Estimates for ideal, clean interfaces

the ZrSi (210) (FeB structure)–Ni (001) interface was studied in ML-estimated r2SCAN+rVV10 (remark: this method has passed no lab check, and failed one on pairs that react), where its interfacial cleavage energy equals 4 J/m².
Within ML-estimated r2SCAN+rVV10, cubic NiAl (110)/face-centered cubic Al (110) is found to have a work of separation (WoS) of 2.9 J/m².
Within ML-estimated r2SCAN+rVV10, the Ta2O5 (110) (B-type pentoxide structure)–In (101) interface (remark: this method failed a lab check: a work of adhesion's change between two substrates) is found to have an interfacial cleavage energy of 0.8 J/m².
monoclinic MoO2 (100)/hexagonal YSi2 (10-11) was studied in ML-estimated r2SCAN+rVV10, where its work of separation (WoS) equals 1.5 J/m².
body-centered cubic Na (100)/orthorhombic BaMgF4 (010) was studied in ML-estimated r2SCAN+rVV10 (remark: this method failed a lab check: work of separation), where its work of separation (WoS) equals 0.4 J/m².
Im-3m Nb(110) on R-3m YOF(0001) was studied in ML-estimated r2SCAN+rVV10 (remark: this method failed a lab check: work of separation), where its work of separation (WoS) equals 0.6 J/m².
cubic ZrB12 (111)/cubic ZnTe (111)A was studied in ML-estimated r2SCAN+rVV10 (remark: this method failed a lab check: work of separation), where its work of separation (WoS) equals 1.1 J/m².
trigonal Ti3O (0001)/monoclinic TiS3 (001) was studied in ML-estimated r2SCAN+rVV10 (remark: this method failed a lab check: work of separation), where its work of separation (WoS) equals 4.8 J/m².
Within ML-estimated r2SCAN+rVV10, bct In (001)/cubic Co2MnSi (111) is found to have a work of separation (WoS) of 2.8 J/m².
β-DyH2 (111)/orthorhombic CuSbS2 (001) was studied in ML-estimated r2SCAN+rVV10 (remark: this method failed a lab check: work of separation), where its work of separation (WoS) equals 1.8 J/m².
cubic Fe (110)/cubic ZnS (100) was studied in ML-estimated r2SCAN+rVV10 (remark: this method failed a lab check: work of separation), where its work of separation (WoS) equals 2.1 J/m².
Within ML-estimated r2SCAN+rVV10, cubic Co2MnSi (111)/hexagonal InN (10-10) (remark: this method failed a lab check: work of separation) is found to have a work of separation (WoS) of 2.7 J/m².
Within ML-estimated r2SCAN+rVV10, hexagonal NiAs (10-10)/cubic ScAl3 (110) is found to have a work of separation (WoS) of 2.3 J/m².
Within ML-estimated r2SCAN+rVV10, I4/mmm Ba2HfS4(001) on P-3m1 MgBr2(0001) is found to have a work of separation (WoS) of 0.3 J/m².
Within ML-estimated r2SCAN+rVV10, monoclinic HfTe3 (001)/hexagonal Ba4Ta2O9 (10-10) (remark: this method failed a lab check: work of separation) is found to have a work of separation (WoS) of 0.3 J/m².
NaCl-type GdSb (100)/orthorhombic In4Se3 (010) was studied in ML-estimated r2SCAN+rVV10 (remark: this method failed a lab check: work of separation), where its work of separation (WoS) equals 0.4 J/m².